Wherever a method is named below, the value is a machine-learned estimate of what it would give, not a calculation or measurement. Some random noise has been added.

Here the pairing energy (isolated neutral defects minus neutral pair, positive if bound) for a defect pair in HfO2 (Pca21) with vanadium at an interstitial site next to Hf at an interstitial site is given by ML-HSE06 as 0.49 eV.
The ML-HSE06 value of the neutral-pair binding energy for substitutional H on the S site and one Cl atom in an interstitial position side by side in bulk 2H-WS2 is 3.8 eV.
The ML-HSE06 functional places the binding energy (neutral pair relative to its separate neutral parts, positive if bound) for a vacancy left by a missing Ga atom paired with one Cr atom in place of a host Ga atom at nearest-neighbour distance in In0.5Ga0.5As, with In and Ga in alternate (001) planes (the real alloy is mostly random) at 0.6 eV.
The entry for interstitial Co at the Pb/Si(001) interface (remark: an idealized interface) records the ML-r2SCAN segregation energy per atom (most stable interface position minus a position inside the semiconductor) as -1.4 eV.
ML-r2SCAN predicts the relaxed work of separation for Y(0001) bonded to tetragonal zirconia-type ZrO2(001) with S at an areal density of 12.7 nm^-2 in between (remark: not checked against measurements) to be 0.9 J/m2.
Turning to an interface between Ti3Cu4 and Si(001) containing substitutional As (remark: an idealized interface), the ML-r2SCAN interfacial segregation energy amounts to -1.01 eV.
Modelling Al occupying one Si site and substitutional Sb on the O site side by side in α-quartz SiO2 with ML-HSE06, one finds that the binding energy (separated minus paired, all defects neutral) is about 3.03 eV.
Within the ML-HSE06 approximation, the pair binding energy for Ti at a site normally held by Zr adjacent to the Zr vacancy in ZrSiO4 (I41/amd) (remark: all defects neutral) takes the value 0.15 eV.
The interfacial work of separation (both surfaces relaxed, impurity retained by the one that binds it more strongly) obtained with ML-r2SCAN+rVV10 for the Ni(001)-on-rock salt-type LiF(110) interface carrying 1.0e15 N atoms per square centimetre (remark: this method failed a lab check: a work of adhesion's change between two substrates) is about 0.6 J/m².
Within ML-HSE06, the pair stabilization energy (energy saved by combining two neutral defects into a neutral complex) for one W atom in place of a host Te atom directly beside a vacancy on the Mo sublattice in monolayer MoTe2 comes to 3.2 eV.
If ML-r2SCAN is used for Y on SiGe(001) with interstitial Pd at the interface (remark: an idealized interface), the resulting minimum segregation energy (interface minus semiconductor interior, at the most favourable site) is -2.3 eV.
